Predictions of a model fitted to DFT for possibly hypothetical materials (not simulated directly).

Compound; Space group; Functional; max. phononic bandgap width [cm⁻¹]
Rb4Re2OBr10; I4/mmm; ML-r2SCAN+rVV10; 474
potassium thallium tin chloride (K3Tl7Sn8Cl27); Fddd; ML-r2SCAN+rVV10; 14
Rb2Cu(SO4)I2; Pnma; ML-r2SCAN; 326
LaSb3O9; Cmcm; ML-r2SCAN; 18
NaEuAsS4; Ama2; ML-r2SCAN; 60
magnesium nickel sulfide (Mg15NiS16); Im-3m; ML-r2SCAN+rVV10; 0
lanthanum cerium nickel oxide (La2CeNiO6); P4/mmm; ML-r2SCAN+U; 10
LaCu2B2C; P3; ML-r2SCAN; 434
nickel metasilicate; C2/c; ML-r2SCAN+U; 109
platinum disulfide; P4_2/nmc; ML-r2SCAN+rVV10; 61
CaMoO4; I41/a; ML-r2SCAN; 320
ordered Fr2K0.5Li0.5FeF6; R-3m; ML-r2SCAN+U; 63
ScNbMoIrO7; I4_1md; ML-r2SCAN+U; 15
plutonium zirconium oxide (PuZrO4); P-1; ML-r2SCAN; 2
rubidium neodymium sulfide (RbNdS2); R-3m; ML-r2SCAN+rVV10; 18
ZnHoO; C2/m; ML-r2SCAN+rVV10; 60
strontium calcium platinum oxide (Sr2CaPtO6); P2_1/c; ML-r2SCAN; 101
bismuth cobalt manganese oxide (Bi2CoMnO6); R3; ML-r2SCAN; 17
sodium gold manganese selenide (NaAuMnSe2); P3m1; ML-r2SCAN; 13
sodium niobium fluoride (Na2NbF6); P-3m1; ML-r2SCAN; 50
LaAs2N3; P21/m; ML-r2SCAN; 144
KFrEuTaO5; P4/nmm; ML-r2SCAN; 65
ordered Mg0.5Hg0.5Ga2Te3.5S0.5; P1; ML-r2SCAN+rVV10; 58
Ca3SbN; P63/mmc; ML-r2SCAN+rVV10; 44
Mg3Ga2S6; R3; ML-r2SCAN+rVV10; 19
titanium germanide (TiGe); Cmcm; ML-r2SCAN; 3
CsMgH3; P63/mmc; ML-r2SCAN; 128
CoAsO4; C222_1; ML-r2SCAN+U; 224
strontium zinc zirconium oxide (SrZn2Zr2O7); Imm2; ML-r2SCAN; 13
P2PdS2O4; P2_1; ML-r2SCAN; 191
Bi25RuO40; R3; ML-r2SCAN; 35
ordered Cs0.5K0.5Li6HSi2O8; I4/m; ML-r2SCAN; 1779